1. tetragonal Os<sub>2</sub>NbMo (P4/mmm): ML-r²SCAN formation energy -0.14 eV/atom
2. PbTe(110) [Fm-3m] deposited on MgNb<sub>2</sub>O<sub>6</sub>(010) [Pbcn]: ML-r2SCAN+rVV10 with HSE06 band edges valence offset (film less substrate) 3.55 eV
3. CsKTl2Te2 (P-3m1): ML-HSE06 estimated band gap 1.73 eV
4. bilayer NiPS3: ML-r2SCAN+rVV10 (remark: this method failed a lab check) work of separation 0.276 J/m²
5. cubic Sc<sub>2</sub>O<sub>3</sub> (Ia-3), substitutional N impurity at the O site: ML-r²SCAN (remark: further charges may be stable) transition level above valence band (0/-1) 2.10 eV
6. monoclinic CsKRuO<sub>4</sub> (P2<sub>1</sub>/m), (112) face, from the bulk band edges: ML-r²SCAN ionization potential 4.58 eV
7. Mg6Sn2Si (Immm): ML-r²SCAN hole mass 0.311 m_e
8. tetragonal Y<sub>2</sub>MoO<sub>6</sub> (I4<sub>1</sub>/acd): ML-r2SCAN+U shear modulus 50 GPa
9. monolayer MoSSe (Se side down) on As(0001): ML-r2SCAN+rVV10 unrelaxed work of separation 0.26 J/m²
10. monoclinic Ca<sub>5</sub>ZnO<sub>6</sub> (C2/m), substitutional Rh impurity at the Zn site: ML-DD-RSH-CAM (remark: further charges may be stable) transition level above valence band (0/-1) 5.69 eV
11. KAlTi3O8 (Cm): ML-r²SCAN shear modulus 68 GPa
12. triclinic Ir<sub>2</sub>VO<sub>7</sub> (P-1): ML-r2SCAN+rVV10 estimated band gap 0.00 eV
13. rhombohedral CSn(GeO<sub>3</sub>)<sub>2</sub> (R-3): ML-r²SCAN electron effective mass 1.03 m_e
14. Ce(111) on an YTaO<sub>4</sub>(−111) substrate: ML-r2SCAN+rVV10 (remark: this method failed a lab check) work of separation 1.59 J/m²
15. cubic MnRhPt<sub>6</sub> (Fm-3m): ML-r²SCAN estimated band gap 0.00 eV
16. cubic NaLiAu<sub>4</sub> (F-43m): ML-r²SCAN plasma frequency 5.78 eV